Surrogate-model predictions

{"formula": "P42/mnm CrO2(100) on P63/mmc Mo2GaC(0001)", "xc": "ML-estimated r²SCAN+rVV10", "work of interfacial separation [J m⁻²]": 3.37}